Estimated by a model fitted to DFT

Formula  Space group  Case  Method  Remark  Result
3C-SiC  F-43m  Al in place of one Si atom next to Bi substituting for Si  ML-estimated HSE06  -  association energy for Al_Si(-1) + Bi_Si(+1) → Al_Si–Bi_Si(0) 0.45 eV
β-Si3N4  -  single Sn atom replacing Si in the first coordination shell of a single Si vacancy  ML-estimated HSE06  shallow levels aren't counted  ε(-3/-4) − E_V 3.3 eV
alpha-quartz SiO2  -  interstitial carbon beside a vacancy on the silicon site  estimated HSE06  shallow levels aren't counted  -2/-3 level, VBM-referenced 7 eV
HfZrO4  Pc  nearest-neighbor pair of a Li_Hf substitution and Ga in place of one Hf atom, an ordered alloy  ML-predicted HSE06  shallow levels aren't counted  ε(-1/-2) referenced to the valence band edge 1.48 eV
zinc-blende ZnTe  -  nearest-neighbor pair of a vacancy on the Zn site and B substituting for Zn  estimated HSE06  -  binding energy evaluated at the valence band's top 0.33 eV
Si2N2O  Cmc21  interstitial Fe paired with a Na atom at an interstitial site  ML-HSE06  -  binding energy (Fermi level at the conduction band's bottom) 0.36 eV
silicon  -  Ag on Si's site next to Sc on Si's site  surrogate HSE06  -  binding energy associated with Ag_Si(0) + Sc_Si(-1) → Ag_Si–Sc_Si(-1) 1.14 eV
Ge-I  -  complex of substitutional aluminum on the germanium sublattice and an extra, interstitial potassium atom  surrogate HSE06  -  binding energy (positive if they attract) (Fermi level at mid-gap) 0.41 eV
zinc-blende SiGe  -  nearest-neighbor pair of an O atom at an interstitial site and Se in place of one Ge atom, an ordered alloy  ML-estimated HSE06  shallow levels aren't counted  +2/+1 level, VBM-referenced 0.68 eV
cubic BN  -  Ta_B-Cl_i pair  ML-HSE06  shallow levels aren't counted  0/-1 charge-state transition energy above the VBM 4.69 eV
m-ZrO2  -  Ta on Zr's site next to W on Zr's site  ML-HSE06  -  equilibrium binding energy at the conduction band's bottom 0.15 eV
CaF2  Fm-3m  diffusing Be interstitials in charge state 0, fluorite-type  ML-estimated HSE06  -  migration barrier 0.86 eV
bixbyite Y2O3  -  interstitial Au atoms in the +3 charge state  estimated r2SCAN  -  kinetic barrier to long-range diffusion 1.41 eV
monoclinic HfO2  -  one Cr atom in an interstitial position and the Sc-on-Hf substitution side by side  ML-predicted HSE06  shallow levels aren't counted  +3/+2 thermodynamic level (from VBM) 1.38 eV
hexagonal GeO2  -  nearest-neighbour pair of a vacancy left by a missing Ge atom and S occupying one O site  ML-HSE06  shallow levels aren't counted  (0/-2) level measured from the valence band maximum 4.28 eV
Al2O3  C2/m  Ta migration by the vacancy mechanism, θ-phase, on Al's site, paired with a vacancy of Al, charge -1  surrogate HSE06  -  migration enthalpy 2.74 eV
cubic Sc2O3  -  one Cu atom in an interstitial position next to I occupying one O site  estimated HSE06  shallow levels aren't counted  +5/+4 level, VBM-referenced 0.07 eV
2H-MoS2  -  nearest-neighbour pair of an interstitial Fe atom and the Al-on-Mo substitution  surrogate HSE06  shallow levels aren't counted  +1/0 level relative to the VBM 0.03 eV
hexagonal La2O3  -  complex of hafnium in place of one lanthanum atom and phosphorus substituting for oxygen  ML-estimated HSE06  -  reaction energy gain for Hf_La(+1) + P_O(+1) → Hf_La–P_O(+2) 0.77 eV
wurtzite ZnO  -  nearest-neighbour pair of Fe at a site normally held by Zn and a single La atom replacing Zn  surrogate HSE06  shallow levels aren't counted  +2/+1 level below the conduction band minimum 1.23 eV
wurtzite AlN  -  I_N substitutional defect and a single As atom replacing Al on neighbouring sites  ML-HSE06  -  binding energy (positive if they attract) (Fermi level at mid-gap) 0.07 eV
ZB InP  -  B_In-P_In pair  ML-estimated HSE06  -  binding energy associated with B_In(0) + P_In(+2) → B_In–P_In(+2) 0.02 eV
anatase TiO2  I41/amd  complex of C on the O site and a Na interstitial  surrogate HSE06  shallow levels aren't counted  +7/+5 ionization level above the VBM 2.36 eV
zircon, ZrSiO4  -  Li substituting for Zr and N at a site normally held by O side by side  ML-predicted HSE06  -  energy released by the reaction Li_Zr(0) + N_O(+4) → Li_Zr–N_O(+4) 4.9 eV
zinc-blende GaP  F-43m  complex of a Li atom occupying a Ga site and a N atom at an interstitial site  surrogate HSE06  shallow levels aren't counted  E(0/-1) − E_VBM 0.47 eV
MgO  Fm-3m  single Ga atom replacing Mg adjacent to the Sc_Mg substitutional defect  surrogate HSE06  -  binding energy of the complex formed via Ga_Mg(+1) + Sc_Mg(+1) → Ga_Mg–Sc_Mg(+2) -0.41 eV
zinc-blende GaAs  F-43m  Se on As's site next to interstitial Li  estimated HSE06  -  complex binding energy with E_F at the valence band's top -0.42 eV
crystalline InGaZnO4, with Ga and Zn ordered in rows  -  N at a site normally held by O and a single Zn atom replacing Ga side by side  ML-estimated HSE06  -  binding energy at E_F = the valence band's top 2.19 eV
rutile SnO2  -  Nb on the Sn sublattice with a single Si atom replacing Sn as its nearest neighbour  ML-predicted HSE06  -  pair binding energy at total charge +2 -0.03 eV
rhombohedral LaAlO3  -  Be_La-Ga_La complex  surrogate HSE06  -  binding energy associated with Be_La(0) + Ga_La(0) → Be_La–Ga_La(0) 0.46 eV
NiSi2  -  La_Ni bound to a nearest-neighbour Ni vacancy, fluorite-type  ML-predicted r2SCAN  -  migration barrier 3.71 eV
zinc-blende ZnSe  F-43m  Co interstitial adjacent to the Fe_i defect  ML-estimated HSE06  shallow levels aren't counted  thermodynamic +3/+2 level above the valence band 0.07 eV